These calculated values have been blurred a little, so none is exact.

For migration of the Ti interstitial in rhombohedral LaAlO₃ (R3̄c, No. 167, 4+ charge state) (remark: In r2SCAN a form with the displaced host atom further from the guest, or the host further rearranged, lies up to 0.3 eV below the lowest compact form), we find the approximate HSE06 migration barrier (in all three dimensions) to be 2.94 eV.
For the free energy of segregation to grain boundaries for the Ti host with Li solute at T = 550 K, the approximate r2SCAN value is -0.63 eV.
Method: approximate HSE06 with spin–orbit coupling; property: electron barrier from the first layer into the second; structure: the interface of ZnSSe (Se fraction 0.875) with CdMgS (Cd fraction 0.125) grown on GaAs(110); value: 0.10 eV.
We consider C for Ge in plane 3 (site 3, with 2 Ge and 2 Si as neighbours) at a contact of amorphous Ti0.62(Si,Ge)0.38 on Si0.5Ge0.5, sample 1, for which the approximate HSE06 with spin–orbit coupling shift of the electron barrier is 0.0 eV.
As for migration of the Mg interstitial in θ-Al₂O₃ (C2/m, No. 12, 2+ charge state), the migration barrier (along [0 1 0]) with approximate r2SCAN comes out at 0.8 eV.
